Estimates, from a fitted model

# ML-estimated Debye characteristic temperature [kelvins]; ML-estimated enthalpy of formation from the elements [eV/atom]; ML-estimated mean atomic volume [Å³]
Mg1.91Li0.09Si0.9Sn0.1: 520 -0.24 21.6
Ca3Fe12Pb13Pt3Rh4: 200 -0.14 19.10
Ge3NiSm: 310 -0.62 18.03
ErAg0.58Au0.42Si2: 340 -0.55 18.34
Ta0.9W0.1O2: 420 -2.8 11.88
Al6As4InP3: 390 -0.61 22.4
Ba2Cu4LaO8: 340 -1.9 13.81
CuInSn: 230 -0.08 20.8
BFe4Y: 450 -0.22 13.04
AlGe2Mn2: 400 -0.21 15.03
Ge3Mn2Tb4: 280 -0.75 21.8
Ce3SiC2: 280 -0.61 21.3
Dy6Pd6Sn3Sr2: 210 -0.9 23.3
Be2Zn2Fe9Ag6S16: 270 -0.58 18.78
Fe3SnN: 370 -0.10 11.84
Pb0.57Bi1.43Pd: 150 -0.24 24.7
AgGdSn2: 220 -0.53 23.8
GePt3Rh: 250 -0.35 14.66
PSnZn3: 230 -0.08 20.2
Al5Fe2Sm: 450 -0.40 15.95
SbCr2Se4: 230 -0.56 22.0
Bi3MnNi: 120 -0.06 24.3
Sr2Co0.6Fe0.4Te0.89O6: 410 -2.3 12.55
BrHg2O: 120 -0.48 22.4
Nb5S4: 380 -1.0 16.95
B6Ni21S2: 420 -0.25 9.95
Ba3ZnPtO6: 320 -2.2 15.50
Ge2Na5Ru: 230 -0.18 25.6
SrBi2Ni: 180 -0.50 26.8
PtSb0.89Sn1.11: 250 -0.49 22.4
CSSn2: 220 -0.03 20.4
O8Sn3Sr2: 400 -2.4 14.47